Estimated by a model fitted to DFT

Q: What does estimated HSE06 give for a nearest-neighbor pair of substitutional Ti on the Hf sublattice and Cu on the Hf site in monoclinic HfO2?
A: The binding energy of the complex formed via Cu_Hf(-2) + Ti_Hf(0) → Cu_Hf–Ti_Hf(-2) is 0.36 eV.